# Predictions of a model fitted to DFT

[ML-HSE06] K₃In₁₅HgPdS₂₆(110) surface in Cm, from the bulk band edges: ionisation energy = 5.89 eV
[ML-r²SCAN with HSE06's shift] glassy Ta₂O₅-TiO₂ (molar ratio 41.8:58.2) (remark: a learned potential made the glass; this method failed a lab check): estimated optical band gap Eg from the Tauc plot = 4.28 eV
[ML-r2SCAN] Y₃AsAl₂(001) surface in Immm: surface energy per unit area = 0.89 J m⁻²
[ML-r2SCAN] TlInCl₃(110) surface in Fm3̄m: surface energy per unit area = 0.06 J m⁻²